Neural-network predictions for known or invented materials (not calculations):

Cd0.5625Mg0.4375Te/CdS0.125Te0.875 on CdTe(110); ML-HSE06 + SOC; estimated Eg(first layer): 1.9 eV
Hf2Mn3V3SnO18 (space group Cc); ML-r2SCAN+U and HSE06; (e31,f²/ε)_max: 1.8 GPa
La4PbO8 (space group C2/m), neutral La vacancy (VLa), La-rich; ML-r²SCAN; change in total magnetic moment: 1.0 μ_B
BaHfN2 (space group P6_3/mmc); ML-r²SCAN; phonon contribution to the Helmholtz free energy (T = 1000 K): -310 meV atom⁻¹
Ba2TaN3 (space group C2/c); ML-r²SCAN; combined IR intensity of all vibrational modes: 7118 km/mol
Ca4Ni3Ga (space group Pm); ML-r²SCAN; magnetic moment: 0.00 Bohr magnetons per atom
SrCaIn3CuAu2 (space group I4/mmm); ML-r²SCAN; interband part of Im ε(ω) at a photon energy of 1 eV: 28
Mg3Ru2Rh (space group Cmmm); ML-r²SCAN; energy of the lowest-lying plasmon: 16 eV